Task: estimate the ML-HSE06 result for a-Si-Sr-Ti-O-N (cation ratio Si:Sr:Ti = 50:40:10, N/(N+O) = 0.09) (remark: a learned potential made the glass).
Answer: predicted gap with tail states 4.10 eV

Task: estimate the ML-r2SCAN result for ScO0.947N0.368 glass (remark: a learned potential made the glass).
Answer: predicted gap with tail states 2.81 eV

Q: What does ML-r2SCAN+D3 give for Ge32Se51Te17 glass (remark: a learned potential made the glass)?
A: The predicted gap without tail states is 1.37 eV.

Q: What does ML-r2SCAN+D3 give for As16Ge13Te28Se43 glass (remark: a learned potential made the glass)?
A: The predicted gap without tail states is 1.37 eV.

Task: estimate the ML-r2SCAN result for 91.3SiO2–8.7Al2O3 glass (mol%) (remark: a learned potential made the glass).
Answer: predicted gap with tail states 5.05 eV

Task: estimate the ML-r2SCAN+D3 result for As30Ge12Si15S43 glass (remark: a learned potential made the glass).
Answer: predicted gap without tail states 1.89 eV

Task: estimate the ML-HSE06 result for As21Si9S57Te13 glass (remark: a learned potential made the glass).
Answer: predicted gap without tail states 2.37 eV

Q: What does ML-r2SCAN+D3 give for amorphous Si14Ga4Se39Te43 (remark: a learned potential made the glass)?
A: The predicted gap without tail states is 1.23 eV.